Approximate values from a learned model:

[ML-r²SCAN+rVV10] rhombohedral Sn3Sb2SeI4 (R3m) (remark: without LO-TO splitting): highest zone-center phonon = 184 cm⁻¹
[ML-r²SCAN+rVV10] orthorhombic Al5Sb3Te3 (Pmmm): predicted band gap = 0.98 eV
[ML-r²SCAN+rVV10] monoclinic rubidium tetrachloroaurate(III) (RbAuCl4) (C2/c), (10-1) surface, from the bulk band edges: ionization energy = 7.46 eV
[ML-r2SCAN meta-GGA] Ta2B on BP(001): interface energy = 1.82 J/m²
[ML-r2SCAN meta-GGA] trigonal LiNaB2C2 (P-3m1): hole mass = 0.56 m_e
[ML-r2SCAN meta-GGA] rhombohedral TlCs3Br4O12 (R3m): static dielectric constant = 7.2
[ML-HSE06 hybrid DFT] a-Si0.64La0.33Ti0.03O1.02N0.55 (remark: a learned potential made the glass): predicted gap with tail states = 3.93 eV
[ML-r²SCAN+rVV10] amorphous Y91Al9 oxynitride with 85% N (remark: a learned potential made the glass): Young's modulus = 106 GPa